Estimated by a model fitted to DFT

* monoclinic HfO2 (P2_1/c), nearest-neighbor Cu_Hf–Mg_Hf pair: estimated HSE06 hybrid DFT pair binding energy for (Cu_Hf–Mg_Hf)^3- formed from Cu_Hf^- + Mg_Hf^2- (energy released on pairing) 0.23 eV
* α-quartz SiO2 (P3221), Ag on Si's site next to interstitial F: ML-estimated HSE06 hybrid DFT pair binding energy for (Ag_Si–F_i)^2- formed from Ag_Si^- + F_i^- (energy released on pairing) 0.74 eV